A fitted model's guesses for known or invented materials.

Task: estimate the ML-r2SCAN meta-GGA result for Ta3Ru4Ge (P63/mmc).
Answer: imaginary part of the interband dielectric function at 1.5 eV 33

Task: estimate the ML-r2SCAN meta-GGA result for CaAuGa intermetallic (Pnma).
Answer: position of the reflectivity dip 619 nm